Estimates only: a machine-learned model predicted what each named method would give, and no value below is a calculation or measurement. Some random noise has been added.

This section concerns Pd$_5$In$_3$ (relaxed from COD 1539292) on silicon (111) with an interstitial ruthenium atom at the interface (remark: an idealized interface), whose dopant segregation energy (best interface site relative to the semiconductor interior, negative if the interface is preferred) in estimated DFT (r2SCAN) is -1.98 eV.
If estimated DFT (r2SCAN) is used for a single cobalt interstitial placed at the platinum-on-germanium (110) interface (remark: an idealized interface), the resulting minimum segregation energy (interface minus semiconductor interior, at the most favourable site) is -1.71 eV.
For the minimum segregation energy (interface minus semiconductor interior, at the most favourable site) for antimony on SiGe (001) with substitutional tin at the interface (remark: an idealized interface), the estimated DFT (r2SCAN) value is -0.4 eV.
Entry for a single fluorine interstitial at the junction of chromium and SiGe (110) (remark: an idealized interface): estimated DFT (r2SCAN) interfacial dopant segregation energy = -1.2 eV.
The estimated DFT (r2SCAN) data give the energy of segregation (dopant at the optimal interface site minus dopant in the semiconductor) for copper at an interstitial site where lanthanum disilicide (ThSi2 type) meets germanium (001) (remark: an idealized interface) as -2.63 eV.
Result for magnesium occupying one Si site at the plane of contact between NbPt$_2$ and silicon (111) (remark: an idealized interface), estimated DFT (r2SCAN) level, segregation energy (best interface site versus semiconductor bulk, negative values favour pile-up): about -2.78 eV.
Using estimated DFT (r2SCAN), we find that the segregation energy for a single molybdenum interstitial at the interface that silicon (001) forms with scandium (hcp) (remark: an idealized interface) is -2.4 eV.
The predicted segregation energy per atom (most stable interface position minus a position inside the semiconductor) for nickel at an interstitial site at the interface that silicon (001) forms with ScIn$_3$ (remark: an idealized interface), using estimated DFT (r2SCAN), is -1.53 eV.
With exchange and correlation described by estimated DFT (r2SCAN), the segregation energy (dopant energy at the best interface site minus that inside the semiconductor) for a substitutional bismuth atom where antimony meets silicon (110) (remark: an idealized interface) is about -1.23 eV.
Checked the estimated DFT (r2SCAN) interfacial segregation energy (energy at the preferred interface site, taking the semiconductor interior as zero) for substitutional germanium at the interface that silicon (111) forms with gallium (α-gallium) (remark: an idealized interface) and got -0.6 eV.
